# A fitted model's guesses for materials that may not exist

ML-r2SCAN+U run on MnFe3Ge8O24 in P2 (remark: without LO-TO splitting) finished: highest optical phonon frequency at Γ = 896 cm^-1
ML-r2SCAN run on Tl3AsSe2O2 in C2/c (remark: without LO-TO splitting) finished: highest optical phonon frequency at Γ = 690 cm^-1
ML-r2SCAN+rVV10 run on Lu2B4PbS10 in Pnma (remark: without LO-TO splitting) finished: highest optical phonon frequency at Γ = 822 cm^-1
ML-r2SCAN run on KNa2GaO3 in Pnma (remark: without LO-TO splitting) finished: highest optical phonon frequency at Γ = 718 cm^-1
ML-r2SCAN run on Pu2FeGe4Te7S in Cm (remark: without LO-TO splitting) finished: highest optical phonon frequency at Γ = 256 cm^-1
ML-r2SCAN+rVV10 run on CsMgScSe3 in P2_1/m (remark: without LO-TO splitting) finished: highest optical phonon frequency at Γ = 347 cm^-1
ML-r2SCAN+rVV10 run on CsMg2Br5 in P21/m (remark: without LO-TO splitting) finished: highest optical phonon frequency at Γ = 329 cm^-1
ML-r2SCAN run on Rb2Se in Fm-3m (remark: without LO-TO splitting) finished: highest optical phonon frequency at Γ = 111 cm^-1
ML-r2SCAN+U run on SrMo2(AsO4)3 in P-1 (remark: without LO-TO splitting) finished: highest optical phonon frequency at Γ = 930 cm^-1
ML-r2SCAN+rVV10 run on Sc6ZnMo2N14 in P3_1 (remark: without LO-TO splitting) finished: highest optical phonon frequency at Γ = 1194 cm^-1
ML-r2SCANh run on YTiVO6 in P-3 (remark: without LO-TO splitting) finished: highest optical phonon frequency at Γ = 793 cm^-1
ML-r2SCANh run on Sr2Ge3O8 in C2/m (remark: without LO-TO splitting) finished: highest optical phonon frequency at Γ = 737 cm^-1
ML-r2SCAN run on Gd16Bi15PO48 in R3 (remark: without LO-TO splitting) finished: highest optical phonon frequency at Γ = 685 cm^-1
ML-r2SCAN run on Zr2O(AsO4)2 in Cmce (remark: without LO-TO splitting) finished: highest optical phonon frequency at Γ = 1026 cm^-1
ML-r2SCAN+U run on Mn13TePb4O30 in R-3 (remark: without LO-TO splitting) finished: highest optical phonon frequency at Γ = 721 cm^-1
ML-r2SCAN run on Mn2Ge2As3P in C2 (remark: without LO-TO splitting) finished: highest optical phonon frequency at Γ = 338 cm^-1